Task: estimate the ML-r2SCAN+rVV10 with HSE06 band edges result for the Ge_Th defect in β-thorium(IV) chloride (remark: further charges may be stable).
Answer: transition level above valence band (0/-1) 2.76 eV

Task: estimate the ML-r2SCAN+rVV10 with HSE06 band edges result for the V_As defect in AlNaSi2As4 [I-4] (remark: further charges may be stable).
Answer: transition level above valence band (0/-1) 0.70 eV

Task: estimate the ML-r2SCAN with HSE06 band edges result for the Al_Sn defect in AgSnO5As [C2/c] (remark: further charges may be stable).
Answer: transition level above valence band (0/-1) 1.22 eV

Q: What does ML-r2SCAN with HSE06 band edges give for the Te_Al defect in ordered AlSb0.125As0.875 [F-43m] (remark: further charges may be stable)?
A: The transition level above valence band (0/-1) is 1.33 eV.

Q: What does ML-HSE give for the Cr_Ga defect in ScGa3As4 [P-43m] (remark: further charges may be stable)?
A: The transition level above valence band (0/-1) is 0.68 eV.

Task: estimate the ML-r2SCAN+rVV10 with HSE06 band edges result for the V_Bi defect in BiGdSe3 [R3m] (remark: further charges may be stable).
Answer: transition level above valence band (0/-1) 0.17 eV

Task: estimate the ML-r2SCAN+rVV10 with HSE06 band edges result for the V_Ge defect in ZnGe2PbS4 [Cm] (remark: further charges may be stable).
Answer: transition level above valence band (0/-1) 0.09 eV

Task: estimate the ML-HSE result for the Se_F defect in aluminum trifluoride (AlF3) [R-3c] (remark: further charges may be stable).
Answer: transition level above valence band (0/-1) 6.64 eV

Q: What does ML-HSE give for the S_P defect in SnZnP14 [Pnma] (remark: further charges may be stable)?
A: The transition level above valence band (0/-1) is 1.57 eV.

Q: What does ML-HSE give for the Al_Hf defect in α-BaHfP2O8 (remark: further charges may be stable)?
A: The transition level above valence band (0/-1) is 0.88 eV.

Q: What does ML-r2SCAN with HSE06 band edges give for O vacancy in C7H7IO [Pca21] (remark: further charges may be stable)?
A: The transition level above valence band (0/-1) is 3.64 eV.

Task: estimate the ML-HSE result for the C_O defect in BaSiP2O8 [C2/m] (remark: further charges may be stable).
Answer: transition level above valence band (0/-1) 3.99 eV

Task: estimate the ML-r2SCAN with HSE06 band edges result for the N_S defect in Pd2TlS3 [C2/c] (remark: further charges may be stable).
Answer: transition level above valence band (0/-1) 0.72 eV

Q: What does ML-r2SCAN+rVV10 with HSE06 band edges give for the V_Ag defect in silver metaborate (AgBO2) [I-42d] (remark: further charges may be stable)?
A: The transition level above valence band (0/-1) is 0.89 eV.

Q: What does ML-HSE give for the Cl_O defect in C18H32CdN6O8 [C2] (remark: further charges may be stable)?
A: The transition level above valence band (0/-1) is 4.62 eV.

Q: What does ML-HSE give for Y on O's site in Sr2CoTaO6 [Fm-3m] (remark: further charges may be stable)?
A: The transition level above valence band (0/-1) is 3.15 eV.

Q: What does ML-DD-RSH-CAM give for C on P's site in CdGaPS [R3m] (remark: further charges may be stable)?
A: The transition level above valence band (0/-1) is 0.11 eV.

Q: What does ML-HSE give for the O_i defect in aluminum orthovanadate (AlVO4) [Cmcm] (remark: further charges may be stable)?
A: The transition level above valence band (0/-1) is 3.33 eV.

Q: What does ML-HSE give for the N_S defect in Sn2Sm2SrTe3S3 [Imm2] (remark: further charges may be stable; 4f levels left out)?
A: The transition level above valence band (0/-1) is 0.00 eV.

Q: What does ML-HSE give for the Ru_Be defect in ICuBeSiTe4 [I-4] (remark: further charges may be stable)?
A: The transition level above valence band (0/-1) is 0.97 eV.

Q: What does ML-r2SCAN with HSE06 band edges give for the N_In defect in In2ZnC4N8 [P-1] (remark: further charges may be stable)?
A: The transition level above valence band (0/-1) is 1.84 eV.

Task: estimate the ML-DD-RSH-CAM result for F vacancy in KMnMoO4F [Pna21] (remark: further charges may be stable).
Answer: transition level above valence band (0/-1) 5.55 eV

Task: estimate the ML-r2SCAN with HSE06 band edges result for the Al_Ge defect in BeAg2GeS4 [I-4] (remark: further charges may be stable).
Answer: transition level above valence band (0/-1) 0.20 eV

Q: What does ML-HSE give for the Te_Cl defect in Bi2KTe3Cl [P21/m] (remark: further charges may be stable)?
A: The transition level above valence band (0/-1) is 0.30 eV.